Estimated by a model fitted to DFT

compound & symmetry & system & functional & result \\
\hline
diamond-cubic Ge & Fd-3m & Te on Ge's site next to interstitial O & ML-predicted HSE06 hybrid DFT & complex binding energy (neutral pair from neutral constituents, positive if bound) 0.11 eV \\
bixbyite indium(III) oxide & Ia-3 & Mo_In–Sc_In & ML-predicted HSE06 hybrid DFT & complex binding energy (Mo_In³⁺ + Sc_In⁰ -> (Mo_In-Sc_In)³⁺, positive if bound) 0.15 eV \\
monoclinic HfO2 & P21/c & B on Hf's site next to N on O's site & ML-HSE06 hybrid DFT & complex binding energy (Fermi level at the host's own trapped hole's level, positive if bound) 3.02 eV \\
diamond cubic Si & Fd-3m & Ag on Si's site next to interstitial Be & ML-estimated HSE06 hybrid DFT & complex binding energy (Ag_Si⁻ + Beᵢ⁰ -> (Ag_Si-Beᵢ)⁻, positive if bound) 1.49 eV \\
rutile SnO2 & P42/mnm & B on Sn's site next to F on O's site & ML-HSE06 hybrid DFT & complex binding energy (neutral pair from neutral constituents, positive if bound) 3.1 eV \\
4H-silicon carbide & - & Sn_C–Liᵢ & estimated HSE06 hybrid DFT & complex binding energy (Sn_C⁰ + Liᵢ⁻ -> (Sn_C-Liᵢ)⁻, positive if bound) 0.64 eV \\
cubic yttrium oxide & Ia-3 & complex formed by manganese on the yttrium site and zirconium on the yttrium site & ML-predicted HSE06 hybrid DFT & complex binding energy (neutral pair from neutral constituents, positive if bound) 3.11 eV \\
zinc-blende GaAs & F-43m & Ga on As's site next to interstitial Cr & ML-estimated HSE06 hybrid DFT & complex binding energy (Fermi level at the valence band maximum, positive if bound) 0.91 eV \\
zinc oxide & - & Cu_Zn–Zr_Zn & ML-HSE06 hybrid DFT & complex binding energy (Cu_Zn⁰ + Zr_Zn²⁺ + e⁻ -> (Cu_Zn-Zr_Zn)⁺, positive if bound) 0.83 eV \\
wurtzite GaN & P63mc & Ba on Ga's site next to S on N's site & surrogate HSE06 hybrid DFT & complex binding energy (Fermi level in the middle of the gap, positive if bound) 0.52 eV \\
theta-aluminum oxide & - & As_O–Ga_O & ML-predicted HSE06 hybrid DFT & complex binding energy (As_O⁺ + Ga_O⁵⁺ -> (As_O-Ga_O)⁶⁺, positive if bound) -0.31 eV \\
sinoite (disilicon dinitride oxide) & - & N_O–Sc_Si & estimated HSE06 hybrid DFT & complex binding energy (N_O⁻ + Sc_Si⁻ -> (N_O-Sc_Si)²⁻, positive if bound) -1.34 eV \\
BN & F-43m & Be on B's site next to Mn on B's site & estimated HSE06 hybrid DFT & complex binding energy (Fermi level in the middle of the gap, positive if bound) 0.19 eV \\
HfZrO4 & Pc & Cu on Zr's site next to W on Zr's site, an ordered alloy & surrogate HSE06 hybrid DFT & complex binding energy (neutral pair from neutral constituents, positive if bound) 4.96 eV \\
rhombohedral perovskite LAO & - & Cl_O–Ga_Al & surrogate HSE06 hybrid DFT & complex binding energy (neutral pair from neutral constituents, positive if bound) 0.16 eV \\
tetragonal germania & - & La_Ge–V_Ge & ML-predicted HSE06 hybrid DFT & complex binding energy (Fermi level in the middle of the gap, positive if bound) 1.75 eV \\
IGZO & P2/m & Be_Zn–Re_Ga, alloy with ordered site occupancy & estimated HSE06 hybrid DFT & complex binding energy (Be_Zn⁰ + Re_Ga⁺ -> (Be_Zn-Re_Ga)⁺, positive if bound) 0.17 eV \\
α-quartz silica & - & C_O–Fe_Si & ML-predicted HSE06 hybrid DFT & complex binding energy (C_O⁰ + Fe_Si⁻ -> (C_O-Fe_Si)⁻, positive if bound) 0.45 eV \\
MgO & Fm-3m & Fe on Mg's site next to Ga on Mg's site & ML-HSE06 hybrid DFT & complex binding energy (Fe_Mg⁰ + Ga_Mg⁻ -> (Fe_Mg-Ga_Mg)⁻, positive if bound) 0.44 eV \\
β-gallium(III) oxide & - & Re_Ga–Cuᵢ & ML-HSE06 hybrid DFT & complex binding energy (Fermi level in the middle of the gap, positive if bound) -0.41 eV \\
wurtzite AlN & P63mc & Fe on Al's site next to interstitial Mn & estimated HSE06 hybrid DFT & complex binding energy (Fermi level at the valence band maximum, positive if bound) -0.16 eV \\
indium phosphide & - & C_In–C_In & ML-predicted HSE06 hybrid DFT & complex binding energy (Fermi level in the middle of the gap, positive if bound) 0.24 eV \\
tetragonal STO & - & Hf_Sr–Y_Ti & ML-estimated HSE06 hybrid DFT & complex binding energy (Hf_Sr²⁺ + Y_Ti⁻ -> (Hf_Sr-Y_Ti)⁺, positive if bound) 0.15 eV \\
2H-tungsten diselenide & - & Cu_W–V_Se & estimated HSE06 hybrid DFT & complex binding energy (Cu_W²⁻ + V_Se⁰ -> (Cu_W-V_Se)²⁻, positive if bound) 1 eV \\